Neural-network predictions for known or invented materials (not calculations).

ML-r2SCAN+rVV10 with HSE06 band edges gives tetragonal Sr2Nb5O9(001)/cubic ZnS(100), fit 2 (remark: this method failed a lab check) an electron barrier of 0.6 eV.

ML-r2SCAN+U predicts that Ta2Cr3FeMo2O17 (P-1) has a mean electron mass of 10 m_e.

ML-DFT (r2SCAN) gives the (111) surface of Ti3Re2Al (P4/mmm) a surface energy of 2.7 J/m2.

ML-hybrid DFT (HSE06) predicts that Cu2Mg3S4 (No. 137) has an electronic permittivity of 4.9.

ML-r2SCAN with HSE06's shift gives non-crystalline Si22.5Sr12Li5.6O59.8 (remark: a learned potential made the glass; this method failed a lab check) an estimated Tauc gap of 6.2 eV.

ML-r2SCAN+U predicts that Zr2MnCoO6 (No. 2) has a bulk modulus of 167 GPa.

ML-DFT (r2SCAN) predicts that PbY2O5 (Pnma) has a hole mass of 2.8 m_e.

ML-DFT (r2SCAN) gives Zr6Al2Rh4O21 (No. 15) a mean linear thermal expansion at 300 K of 6 ppm/K.

ML-HSE06+D3 predicts that Mg4CdS5 (I-4m2) has an estimated band gap of 3.8 eV.

ML-DFT (r2SCAN) predicts that SrScAlTe4 (I222) has an energy of formation of -1.3 eV/atom.

ML-r2SCANh predicts that YAu8La7S16 (R-3m) has an electronic permittivity of 5.4.

ML-r2SCAN+U predicts that La3Ga3Co2O12 (Ia-3d) has a bulk modulus of 170 GPa.